Crystal	Space group	System	Functional	Remark	Result
interface of strontium zirconate with Bi0.5La0.5ScO3 (substrate: NdScO3(001))	-	-	an ML model of a dielectric-dependent hybrid + spin-orbit coupling	this method failed a lab check	Ev(first layer) - Ev(second layer) -1.28 eV
amorphous Ta59Hf34Cu7 oxide	-	-	ML-r²SCAN+rVV10	a learned potential made the glass	energy of formation ΔEf -3.19 eV per atom
interface of Ca0.5Ba0.5TiO3 with Ca0.5Sr0.5TiO3 (substrate: Sr0.5Pb0.5TiO3(001))	-	-	an ML model of a dielectric-dependent hybrid + spin-orbit coupling	this method failed a lab check	Ec(second layer) - Ec(first layer) 0.15 eV
YCu5/c-BN (110)	-	-	ML-r²SCAN with HSE06 band edges	this method failed a lab check	n-type SBH 2.56 eV
(100) Ba2O5Te surface	Pnma	-	ML-r2SCAN meta-GGA	-	E_ads(O) from r2SCAN 2.68 eV
a-Te-Ge-Se (23 at.% Ge and 13 at.% Se, balance Te)	-	-	ML-r²SCAN+rVV10	a learned potential made the glass	elastic modulus (E) 18.8 GPa
(101) Nd2O4Pt surface	P4/ncc	-	ML-r2SCAN meta-GGA	4f levels left out	VBM depth below vacuum 4.28 eV
Si-terminated X1 oxyorthosilicate-structured lanthanum oxyorthosilicate (010) covered by nickel (001)	-	-	ML-r²SCAN+rVV10	this method failed a lab check	work of separation (WoS) 1.24 J/m^2
CuIn2NdO9Sc2	C2/c	neutral vacant O site, O-rich	ML-r2SCAN meta-GGA	-	E_form 1.61 eV
GaOPtSc4	Cmcm	-	ML-r2SCAN meta-GGA	-	estimated band gap 0.00 eV
cubic lithium bromide (100)/tetragonal lanthanum copper oxyselenide (102) interface	-	-	ML-r²SCAN+rVV10	this method failed a lab check	work of interfacial separation 0.62 J/m^2
(100) InNaSSr2Te5Zr surface	P-1	-	ML-r²SCAN+rVV10	-	VBM depth below vacuum 5.14 eV